Estimated by a model fitted to DFT

Crystal; Space group; Case; Functional; Result
alpha-Al2O3; R-3c; Cu atom at an interstitial site next to interstitial Cu; estimated HSE06; energy lowering upon pairing, Cu_i(+1) + Cu_i(+1) → Cu_i–Cu_i(+2) 0.05 eV
diamond; -; B on C's site next to interstitial Cu; ML-estimated HSE06; binding energy for B_C(-1) + Cu_i(0) → B_C–Cu_i(-1) 0.32 eV
alpha-quartz GeO2; P3121; Sc substituting for Ge paired with interstitial C; surrogate HSE06; binding energy for Sc_Ge(-1) + C_i(+2) → Sc_Ge–C_i(+1) 2.4 eV
silicon; -; one Pt atom in place of a host Si atom immediately neighbouring Cl at an interstitial site; ML-HSE06; binding energy (positive if they attract) (Pt_Si(-1) + Cl_i(+1) → Pt_Si–Cl_i(0)) 1.23 eV
zinc-blende GaSb; F-43m; interstitial Be immediately neighbouring P on the Ga sublattice; ML-predicted HSE06; neutral binding energy 0.86 eV
m-HfO2; -; complex of Cd in place of one Hf atom and Zr on the Hf site; estimated HSE06; binding energy when E_F lies at mid-gap 0.07 eV
β-Ga2O3; -; nearest-neighbour pair of one P atom in place of a host O atom and a single Mo atom replacing Ga; ML-predicted HSE06; stabilization energy of the pair in Mo_Ga(+1) + P_O(0) → Mo_Ga–P_O(+1) 0.95 eV
4H-SiC; -; extra K atom between lattice sites in the first coordination shell of a single Ta atom replacing C; estimated HSE06; complex binding energy, Ta_C(-1) + K_i(+1) → Ta_C–K_i(0) 1 eV
bulk 2H-WS2; -; N_S substitutional defect next to one Zr atom in place of a host W atom; estimated HSE06; complex binding energy for total charge -2 -0.1 eV
zinc-blende AlAs; -; Ti on Al's site next to interstitial O; ML-HSE06; pair binding energy at total charge 0 0.32 eV
monoclinic ZrO2; -; Hf on Zr's site next to O on Zr's site; ML-HSE06; binding energy (positive if they attract) (Fermi level at the host's own trapped hole's level) 0.08 eV
HfZrO4; Pc; Hf monovacancy and Sc at a site normally held by Zr on neighbouring sites, an ordered alloy; ML-HSE06; energy released by the reaction Sc_Zr(-1) + v_Hf(0) → Sc_Zr–v_Hf(-1) 0.34 eV
Cu2O; Pn-3m; F_O-Ni_Cu pair; surrogate HSE06; binding energy (positive if they attract) (Fermi level at the conduction band's bottom) -0.02 eV
wurtzite AlN; -; Be on Al's site next to Si on N's site; ML-estimated HSE06; binding energy for E_F pinned at the conduction band's bottom -0.17 eV
α-quartz SiO2; P3221; Nb on the Si sublattice with substitutional Ga on the Si site as its nearest neighbour; estimated HSE06; complex binding energy for total charge 0 1.2 eV
bixbyite In2O3; -; chromium atom at an interstitial site paired with a potassium atom at an interstitial site; surrogate HSE06; binding energy of the +4 complex -0.9 eV
MgO; Fm-3m; nitrogen at an oxygen site next to an extra, interstitial carbon atom; ML-predicted HSE06; binding energy of the pair in charge state -3 -0.56 eV
bulk 2H-MoS2; -; Mo on S's site next to O on S's site; ML-HSE06; complex binding energy, Mo_S(0) + O_S(0) → Mo_S–O_S(0) 0.17 eV
wurtzite GaN; -; nearest-neighbour pair of one F atom in an interstitial position and one Na atom in an interstitial position; estimated HSE06; binding energy for F_i(+1) + Na_i(+1) → F_i–Na_i(+2) -0.03 eV
zinc-blende GaP; -; In_Ga-Mo_Ga pair; ML-predicted HSE06; binding energy (positive if they attract) (In_Ga(0) + Mo_Ga(0) → In_Ga–Mo_Ga(0)) 0.08 eV
zinc-blende GaAs; -; first-neighbour pair formed by a single Hf atom replacing Ga and an interstitial O atom; ML-predicted HSE06; binding energy (positive if they attract) (Hf_Ga(+1) + O_i(0) → Hf_Ga–O_i(+1)) 0.36 eV
zinc-blende InP; -; N substituting for P as a nearest neighbour of the B-on-In substitution; ML-predicted HSE06; complex binding energy for total charge 0 -0.3 eV
zinc-blende SiGe; -; V_Ge-Mn_i complex, an ordered alloy; ML-estimated HSE06; charge-neutral pair binding energy 2.93 eV
bixbyite Sc2O3; -; complex of C at an O site and S substituting for O; estimated HSE06; energy released by the reaction C_O(+6) + S_O(+2) → C_O–S_O(+8) -1.5 eV